Estimates, from a fitted model

Columns: ML-estimated incompressibility [GPa]; ML-estimated Young modulus [gigapascals]
Fe0.97Ni0.03 | 156 200
Nb2PtO6 | 195 190
Mg(ClO3)2 | 21.3 36
Cu2.71Al0.29O4 (No. 227) | 162 130
Fe0.68Co0.32B2 | 247 320
CaZnC2O6 | 98 110
Zr(TeO4)2 | 128 200
Sr2CuC2O7 | 72 78
ScCuSi | 117 190
Tm4Mg0.98Sc0.02Ni | 55 68
Y0.97Tm0.03 | 41.4 63
CaB4 (No. 139) | 153 240
Mg3Ta2O8 | 144 200
Ta3Se5 | 67 90
NbP0.665As0.285 | 195 270
Ba0.42Ni4Sb7.71Sn4.29 | 79 110